These calculated values have been blurred a little, so none is exact

Diffusion of interstitial Au in wurtzite zinc oxide (q=+1) was studied in approximate r2SCAN, where its migration barrier for 3D percolation equals 1.03 eV.
The Ru–vacancy pair moving on the Al sublattice in fcc aluminum was studied in approximate r2SCAN, where its migration barrier for 3D percolation equals 1.74 eV.
Within approximate r2SCAN, diffusion of interstitial Al in zinc-blende boron nitride (q=+3) is found to have a migration barrier for 3D percolation of 2.94 eV.
Within approximate r2SCAN, diffusion of interstitial Ni in zircon-type ZrSiO4 (q=0) is found to have an energy barrier for migration along [0 0 1] of 0.13 eV.
Diffusion of interstitial He in orthorhombic disilicon dinitride oxide (q=0) was studied in approximate r2SCAN, where its energy barrier for migration along [0 0 1] equals 0.01 eV.
Diffusion of interstitial Fe in polar orthorhombic hafnium oxide (q=0, unpaired electrons: 2) was studied in approximate HSE06, where its energy barrier for migration along [0 0 1] equals 1.73 eV.
The Cr–vacancy pair moving on the Rh sublattice in fcc rhodium was studied in approximate r2SCAN, where its migration barrier for 3D percolation equals 1.52 eV.
Within approximate HSE06, diffusion of interstitial N in ordered zinc-blende Si0.5Ge0.5 (q=-1) is found to have a migration barrier for 3D percolation of 1.21 eV.
Diffusion of interstitial In in zinc-blende ZnTe (q=+1) was studied in approximate r2SCAN (remark: The lowest form's or the saddle's largest moves, in the smaller cell and then in HSE06, add up to over 0.8 Å, so HSE06's value is less sure), where its migration barrier for 3D percolation equals 0.5 eV.
The Mo–vacancy pair moving on the Pt sublattice in fcc platinum was studied in approximate r2SCAN, where its migration barrier for 3D percolation equals 3.27 eV.
Within approximate HSE06, diffusion of interstitial Cl in wurtzite beryllium oxide (q=+1) is found to have a migration barrier within the (0 0 1) plane of 1.66 eV.
Within approximate HSE06, As migration by the interstitial mechanism in YOF (space group R-3m) (rhombohedral, charge -1) (remark: The lowest form's or the saddle's largest moves, in the smaller cell and then in HSE06, add up to over 0.8 Å, so HSE06's value is less sure) is found to have a migration barrier for 3D percolation of 0.86 eV.